A fitted model's guesses for known or invented materials:

EuSi2 on AlN(000-1) was studied in ML-r2SCAN with HSE06 band edges (remark: this method failed a lab check), where its electron Schottky barrier equals 2.76 eV.
Rh2Sn on AlGaN2(0001) was studied in ML-r2SCAN with HSE06 band edges (remark: this method failed a lab check), where its electron Schottky barrier equals 1.70 eV.
Within ML-r2SCAN with HSE06 band edges, the LaNi3/Si (001) interface, with segregated As (remark: this method failed a lab check) is found to have an electron Schottky barrier of 0.27 eV.
the NbAu2/Si (110) interface, with segregated Sc was studied in ML-r2SCAN with HSE06 band edges (remark: this method failed a lab check), where its electron Schottky barrier equals 0.44 eV.
the Zr2Ga/GaN (10-10) interface was studied in ML-r2SCAN with HSE06 band edges (remark: this method failed a lab check), where its electron Schottky barrier equals 0.73 eV.
Hf2Au on F-terminated diamond(001) was studied in ML-r2SCAN with HSE06 band edges (remark: this method failed a lab check), where its electron Schottky barrier equals 0.62 eV.
the Pd2Si/H-terminated diamond (001) interface was studied in ML-r2SCAN with HSE06 band edges (remark: this method failed a lab check), where its electron Schottky barrier equals 4.91 eV.
Within ML-r2SCAN with HSE06 band edges, TaB on GaSb(001) (remark: this method failed a lab check) is found to have an electron Schottky barrier of 0.46 eV.
Within ML-r2SCAN with HSE06 band edges, the Sc5Sn3/Ge (111) interface (remark: this method failed a lab check) is found to have an electron Schottky barrier of 0.40 eV.
the AgZn/diamond (001) interface was studied in ML-r2SCAN with HSE06 band edges (remark: this method failed a lab check), where its electron Schottky barrier equals 4.60 eV.
ScGa on ZnO(000-1) was studied in ML-r2SCAN with HSE06 band edges (remark: this method failed a lab check), where its electron Schottky barrier equals -0.16 eV.
Within ML-r2SCAN with HSE06 band edges, the VB/Si (001) interface, with segregated Zr (remark: this method failed a lab check) is found to have an electron Schottky barrier of 0.44 eV.
Within ML-r2SCAN with HSE06 band edges, the ScPt/SiGe (110) interface (remark: this method failed a lab check) is found to have an electron Schottky barrier of 0.57 eV.
Within ML-r2SCAN with HSE06 band edges, the Y5Ge3/ZnS (110) interface (remark: this method failed a lab check) is found to have an electron Schottky barrier of 0.81 eV.
the MgPd/ZnO (000-1) interface was studied in ML-r2SCAN with HSE06 band edges (remark: this method failed a lab check), where its electron Schottky barrier equals 0.12 eV.
the LaZn/O-terminated diamond (110) interface was studied in ML-r2SCAN with HSE06 band edges (remark: this method failed a lab check), where its electron Schottky barrier equals 3.73 eV.
Within ML-r2SCAN with HSE06 band edges, the Ta3Sb/CdSe (0001) interface (remark: this method failed a lab check) is found to have an electron Schottky barrier of -0.26 eV.
the MoNi3/InAlAs2 (110) interface was studied in ML-r2SCAN with HSE06 band edges (remark: this method failed a lab check), where its electron Schottky barrier equals 0.46 eV.
Within ML-r2SCAN with HSE06 band edges, the Ca5Sb3/InGaAs2 (110) interface (remark: this method failed a lab check) is found to have an electron Schottky barrier of -0.14 eV.
the Yb/F-terminated diamond (001) interface was studied in ML-r2SCAN with HSE06 band edges (remark: this method failed a lab check), where its electron Schottky barrier equals 0.35 eV.
the VPd3/CdZnTe2 (001) interface was studied in ML-r2SCAN with HSE06 band edges (remark: this method failed a lab check), where its electron Schottky barrier equals 0.80 eV.
Within ML-r2SCAN with HSE06 band edges, ScCu2Ga on InAlAs2(001) (remark: this method failed a lab check) is found to have an electron Schottky barrier of 0.25 eV.
ErSi on AlGaN2(000-1) was studied in ML-r2SCAN with HSE06 band edges (remark: this method failed a lab check; 4f levels left out), where its electron Schottky barrier equals 1.81 eV.
the Pt3In/AlGaN2 (10-10) interface was studied in ML-r2SCAN with HSE06 band edges (remark: this method failed a lab check), where its electron Schottky barrier equals 2.35 eV.